Machine-learning estimates, not calculations

With ML-predicted r2SCAN+rVV10, we obtain for I4/mmm MoSi2(101) on R-3m PdCoO2(01-12) a work of separation of 2.6 J/m².
Calculations on W$_5$Si$_3$(110) (I4/mcm) deposited on Pt$_3$Ge$_2$(100) (Pnma) with ML-predicted r2SCAN+rVV10 yield a work of separation of 4.2 J/m².
With ML-predicted r2SCAN+rVV10, we obtain for LuIr$_2$(110) (Fd$\bar{3}$m) deposited on Sr$_2$SnS$_4$(010) (Ama2) (remark: this method failed a lab check: work of separation) a work of separation of 1.6 J/m².
With ML-predicted r2SCAN+rVV10, we obtain for ZnS(110) (F$\bar{4}$3m) deposited on HgCdTe$_2$(112) (P$\bar{4}$m2) [zincblende (110)] a work of separation of 0.3 J/m².
Calculations on Pd$_4$S(100) (P$\bar{4}$2$_1$c) deposited on SeO$_2$(100) (P4$_2$/mbc) with ML-predicted r2SCAN+rVV10 (remark: this method failed a lab check: work of separation) yield a work of separation of 0.9 J/m².
With ML-predicted r2SCAN+rVV10, we obtain for Cr$_3$Si(110) (Pm$\bar{3}$n) deposited on NdCd(110) (Pm$\bar{3}$m) a work of separation of 3.4 J/m².
With ML-predicted r2SCAN+rVV10, we obtain for Pm-3m RuAl(110) on P213 FeSi(110) (remark: this method failed a lab check: work of separation) a work of separation of 4.7 J/m².
With ML-predicted r2SCAN+rVV10, we obtain for Ba$_2$NF(10$\bar{1}$4) (R$\bar{3}$m) deposited on SnO$_2$(101) (P4$_2$/mnm) a work of separation of 1.5 J/m².
With ML-predicted r2SCAN+rVV10, we obtain for Cs$_2$SnCl$_6$(111) (Fm$\bar{3}$m) deposited on V$_2$O$_5$(001) (P2$_1$/m) a work of separation of 0.2 J/m².
With ML-predicted r2SCAN+rVV10, we obtain for Co(0001)/MoN(0001) (δ-MoN structure) (remark: this method has passed no lab check, and failed one on pairs that react) a work of separation of 3.6 J/m².
Calculations on I4/mmm ZrAl3(001) on Pm-3m Ti3AlN(110) with ML-predicted r2SCAN+rVV10 yield a work of separation of 3.3 J/m².
With ML-predicted r2SCAN+rVV10, we obtain for R-3m TlBiS2(0001) on Fm-3m HgF2(111) a work of separation of 0.6 J/m².
Calculations on PbS(100) (Fm$\bar{3}$m) deposited on Sr$_3$Sn$_2$O$_7$(100) (Cmcm) with ML-predicted r2SCAN+rVV10 yield a work of separation of 1.2 J/m².
With ML-predicted r2SCAN+rVV10, we obtain for P42/mnm TaO2(110) on C2/m As2Te3(100) (remark: this method failed a lab check: work of separation) a work of separation of 0.4 J/m².
Calculations on ThS$_2$(100) (Pnma) deposited on Ba$_2$PdF$_6$(100) (Cmce) with ML-predicted r2SCAN+rVV10 yield a work of separation of 1.8 J/m².
With ML-predicted r2SCAN+rVV10, we obtain for P63/mcm Hf5Si3(10-10) on Pm-3n Nb3Sn(110) a work of separation of 5.3 J/m².
With ML-predicted r2SCAN+rVV10, we obtain for YbHg(110) (Pm$\bar{3}$m) deposited on Bi$_2$Sn$_2$O$_7$(110) (Fd$\bar{3}$m) (remark: this method failed a lab check: work of separation) a work of separation of 2.4 J/m².
Calculations on Co$_2$MnSi(110) (Fm$\bar{3}$m) deposited on Na$_2$HgO$_2$(001) (I4/mmm) with ML-predicted r2SCAN+rVV10 (remark: this method failed a lab check: work of separation) yield a work of separation of 0.6 J/m².
Calculations on LiO(0001) (P6$_3$/mmc) deposited on SrZn$_2$As$_2$(10$\bar{1}$1) (P$\bar{3}$m1) with ML-predicted r2SCAN+rVV10 yield a work of separation of 0.9 J/m².
Calculations on Ti$_2$AlC(0001) (P6$_3$/mmc) deposited on Ti$_2$N(110) (P4$_2$/mnm) with ML-predicted r2SCAN+rVV10 yield a work of separation of 3.4 J/m².
With ML-predicted r2SCAN+rVV10, we obtain for LaRu$_2$(100) (Fd$\bar{3}$m) deposited on ErMg(100) (Pm$\bar{3}$m) a work of separation of 3.4 J/m².
Calculations on Y$_5$Ge$_3$(10$\bar{1}$0) (P6$_3$/mcm) deposited on BaPbO$_3$(100) (Imma) with ML-predicted r2SCAN+rVV10 (remark: this method failed a lab check: work of separation) yield a work of separation of 5.8 J/m².
Calculations on NiAs(10$\bar{1}$0) (P6$_3$/mmc) deposited on Ta(100) (Im$\bar{3}$m) with ML-predicted r2SCAN+rVV10 yield a work of separation of 3.9 J/m².
Calculations on CrO$_2$(101) (P4$_2$/mnm) deposited on KErTe$_2$(0001) (R$\bar{3}$m) with ML-predicted r2SCAN+rVV10 (remark: this method failed a lab check: work of separation) yield a work of separation of 0.6 J/m².